According to ML-r2SCAN+rVV10, orthorhombic VOF3 (Aem2) (at 300 K) has a phonon thermal diffusivity D_ph of 0.74 mm²/s.